All results below come from a machine-learned surrogate that estimates what the named method would give; none is a calculation or measurement. Some random noise has been added.

With the ML-estimated HSE06 hybrid DFT functional, the binding energy (positive = bound) for neutral pair from neutral constituents for the (Te_As + P_Al) complex in B3 aluminum arsenide works out to about 0.1 eV.
The relaxed separation work (lower of the values for leaving the impurity on the film or on the substrate) for the Nb(110)/C49-type HfSi₂(111) junction incorporating 1.1e15 Cr atoms per square centimetre (remark: this method has passed no lab check, and failed one on pairs that react), according to ML-estimated r²SCAN+rVV10, is about 4.3 J m-2.
ML-estimated HSE06 hybrid DFT puts the interstitial trapping energy (energy before capture minus energy after, neutral charge states throughout) for interstitial Ni held at the vacancy-centred Mg2V cluster in diamond cubic Si (Fd-3m) at about 2.2 eV.
For a substitutional Li impurity at the Ga site adjacent to a substitutional Bi impurity at the N site in GaN (gallium nitride), the E$_b$ for neutral defects (> 0 is attractive) at the ML-estimated HSE06 hybrid DFT level of theory is 3.8 eV.
ML-estimated HSE06 hybrid DFT | the C3V cluster in Si after capturing Mo at an interstitial site (remark: all defects neutral) | binding energy of the added interstitial | 3.4 eV
Q: What is the ML-estimated r²SCAN+rVV10 film-substrate work of separation (including relaxation, with the impurity remaining on the surface where it is more stable) for Cu(001) on TaN-terminated ε-Fe2N-type Ta₂N(1̄21̄1) with Mg at 3/4 monolayer coverage between them (remark: this method has passed no lab check, and failed one on pairs that react)? A: about 2.76 J m-2.
The ML-estimated HSE06 hybrid DFT Eb for neutral pair from neutral constituents (positive = bound) for the H-O pair (H_O–O_i) in quartz-type GeO2 is 4.38 eV.
Note on a H dopant on an As site neighboring an O dopant on an As site in cubic BAs (F-43m): binding energy (positive if they attract) (between neutral defects) with ML-estimated HSE06 hybrid DFT is about 1.8 eV.
ML-estimated HSE06 hybrid DFT puts the E_bind (neutral pair from neutral constituents, positive = bound) for Co_Si–In_Ge in zinc blende SiGe (ordered arrangement of the alloy atoms) at about 0.6 eV.
In the ML-estimated r2SCAN meta-GGA description of the interface between W(110) and S-terminated 211 MAX-type Ti₂SC(0001) containing B at 4.5 atoms per nm² (remark: not checked against measurements), the relaxed film-substrate work of separation is 1.3 J m-2.
The ML-estimated r2SCAN meta-GGA data give the work of separation (relaxed, with the impurity staying on whichever surface gives the lower energy) for the interface between Os(0001) and wurtzite-type ZnO(101̄0) containing C at 3.0 atoms per nm² (remark: not checked against measurements) as 1.3 J m-2.
Here the E_bind for neutral defects (energy released on pairing) for the Mg_Be–Ni_i pair in bromellite (BeO) is given by ML-estimated HSE06 hybrid DFT as about 1.15 eV.
ML-estimated r²SCAN+rVV10 | anti-CdI2-type Ta₂C(0001) covered first with H at a dose of 3.3e14 cm^-2 and then with Cr(110) (remark: this method has passed no lab check, and failed one on pairs that react) | relaxed work of adhesion | 4.83 J m-2
Turning to the 1NN complex of substitutional C on the S site with the Ba-on-W substitution in WS₂ monolayer (remark: all defects neutral), the ML-estimated HSE06 hybrid DFT binding energy amounts to about 3.0 eV.
In ML-estimated HSE06 hybrid DFT, the binding energy of the complex for neutral defects (positive if bound) associated with an aluminum–titanium defect pair (Al<sub>i</sub>–Ti<sub>i</sub>) in CdTe is about 1.3 eV.
The ML-estimated r2SCAN meta-GGA bulk-to-interface segregation energy for an interstitial Na atom at the interface between Rh₂Sb and Si(110) (remark: an idealized interface) is -1.8 eV.
